Task: estimate the ML-r2SCAN+rVV10 result for the (100) HgAl2Se4 surface (space group P-42m).
Answer: IP 6.2 eV

Task: estimate the ML-r2SCAN+rVV10 result for the (010) MgInAlAs2Te surface (space group Cc).
Answer: IP 5.5 eV

Q: What does ML-r2SCAN+rVV10 give for the (001) Li2AgAs3Se9 surface (space group P21)?
A: The IP is 5.6 eV.

Q: What does ML-DFT-r2SCAN give for the (-111) Rb2GdBiC2O9 surface (space group P-1)?
A: The IP is 5.3 eV.